Approximate values: calculated results with some random noise added.

Approximate DFT-r2SCAN predicts the (3-/2-) CTL above the VBM for the (Hf_Al–Hf_Al) defect complex in α-Al2O3 (R-3c) (remark: some electrons of Hf_Al–Hf_Al(-3) may be the host's own) to be about 6.75 eV.
The predicted (2+/4+) CTL above the VBM for C on N's site next to Cd on Ga's site in wurtzite GaN (P63mc) (remark: C_N–Cd_Ga(+4) may not be converged), using approximate DFT-r2SCAN, is about 0.4 eV.
In the approximate DFT-r2SCAN description of Ag on Zn's site next to interstitial Li in wurtzite ZnO (P63mc), the (0/1+) CTL above the VBM is -0.09 eV.
With approximate PBE0, the (3-/1-) CTL above the VBM for the (P_Si–Ge_Si) defect complex in β-Si3N4 (remark: Ge_Si–P_Si(-3) has rearranged away from the named sites; some electrons of Ge_Si–P_Si(-3) may be the host's own) is 5.43 eV.
The predicted (0/2+) CTL above the VBM for Ga on Cd's site next to Ga on Cd's site in zinc-blende CdTe (F-43m), using approximate DFT-r2SCAN, is about 0.93 eV.
Checked the approximate PBE0 (2-/3+) CTL above the VBM for C on O's site in monoclinic ZrO2 (P21/c) and got 3.18 eV.
Density functional theory with approximate PBE0 puts the (4+/5+) CTL above the VBM for Ca on La's site next to N on O's site in rhombohedral LaAlO3 (R-3c) (remark: Ca_La–N_O(+5) may not be converged) at about 0.82 eV.
Property: (1-/0) CTL above the VBM; system: Mg on Al's site in theta-Al2O3 (C2/m); approximate DFT-HSE06 value: about 0.85 eV.
The approximate DFT-HSE06 (6+/7+) CTL above the VBM for N on O's site next to a vacancy of O in monoclinic ZrO2 (P21/c) (remark: the host may rearrange around N_O–v_O(+7); N_O–v_O(+7) may not be converged; N_O–v_O(+6) may not be converged) is about 1.0 eV.
[approximate DFT-r2SCAN] The (1-/0) CTL above the VBM for the (Zn_Al–Mg_Al) defect complex in wurtzite AlN (P6_3mc) is about -0.12 eV.
The predicted (2-/1-) CTL above the VBM for the (Hf_Al–Ca_Al) defect complex in 2H-AlN (remark: at or just beyond a band edge in HSE06), using approximate DFT-HSE06, is 5.1 eV.
Approximate DFT-HSE06 (0/1+) CTL above the VBM for the (Hf_Al–Cl_O) defect complex in sapphire (Al2O3) (remark: Cl_O–Hf_Al(0) has rearranged away from the named sites; the host may rearrange around Cl_O–Hf_Al(0)): about 6.2 eV.
The approximate PBE0 (0/1+) CTL above the VBM for the (Sr_La–Si_Al) defect complex in rhombohedral AlLaO3 (R-3c) is 0.38 eV.
Turning to the (V_O–Cl_O) defect complex in corundum (Al2O3), the approximate DFT-HSE06 (1+/2+) CTL above the VBM amounts to 3.91 eV.
Entry for the (Mg_Hf–La_Hf) defect complex in monoclinic HfO2 (P2_1/c) (remark: the host may rearrange around La_Hf–Mg_Hf(0); the host may rearrange around La_Hf–Mg_Hf(-1)): approximate PBE0 (1-/0) CTL above the VBM = 1.59 eV.
The approximate PBE0 prediction for the (2-/1-) CTL above the VBM of the (V_N–V_B) defect complex in h-BN (P6_3/mmc) (remark: the host may rearrange around v_B–v_N(-2)) is 4.49 eV.
